Estimates, from a fitted model

For each compound: ML-estimated work function [electron-volts]; ML-estimated enthalpy of formation [eV per atom]; ML-estimated thermal conductivity [W/(m K)]; ML-estimated shear modulus G [GPa]; ML-estimated melting temperature [K]
TlBi0.22Sb0.78Te2 = 4.77 -0.23 0.78 19 848
Rb2Cu3S4 = 3.84 -0.68 1.58 16 944
Tb0.8Y0.2RhIn5 = 4.08 -0.51 45.7 42 1386
MnAsS3 = 5.37 -0.53 2.80 20 928
Na0.8Zn1.2Sn0.8La0.2N3 = 4.39 -0.19 4.93 59 1309
DyK3Sb2 = 2.55 -0.72 1.03 11 1164
CuNiO2 = 5.71 -1.0 10.9 61 1690
Tb2.97Ca2.03Ge4 = 3.10 -0.9 8.4 46 1895
BiSbTeO2 = 4.79 -1.0 1.25 34 1042
Cr4PbSe7 = 4.79 -0.68 1.46 30 1381
Sm2SeF4 = 4.95 -3.9 2.21 45 1663
SrTi0.99Ta0.01O3 (Pm-3m) = 4.36 -3.5 10.1 110 2321
Mo2Si = 4.51 -0.37 19.6 130 2438
Ni6Hf = 4.84 -0.34 24.0 80 1672
Zr5Fe4 = 3.61 -0.22 6.7 40 1461
Cu1.05Ag0.75S = 4.99 -0.20 0.485 20 1057
ReInO = 3.85 -0.8 8.4 80 1689
La0.23Sr0.77B6 = 2.60 -0.45 17.0 130 2775
ErRbCl4 = 4.28 -2.5 1.05 9 990
K2GeTe3 = 4.50 -0.73 0.78 7.1 830
RbNiSb = 2.00 -0.34 11.8 13 1047
TlBi0.94Te2Sb0.06 = 4.77 -0.25 0.89 20 914
TaSi1.3Ge0.7 = 4.70 -0.41 21.1 140 2039
Pt2Sn0.25Si0.75 = 5.04 -0.61 35.7 65 1545
Tm0.384Gd0.576Te = 3.25 -1.6 6.7 25 1978
Dy0.94Nd0.06 = 3.21 -0.05 7.8 23 1528
SrTi0.97Nb0.03O3 = 4.39 -3.5 8.8 110 2288
Mg0.97Si0.03 = 3.63 -0.03 77 19 862
GaB6 = 4.83 0.02 24.1 120 1578
Se0.96S0.04 = 4.94 0.03 1.10 9 464
Ni0.96Co0.04 = 5.07 -0.01 133 80 1678
Rh2MoNi4 = 4.98 -0.10 20.8 90 1587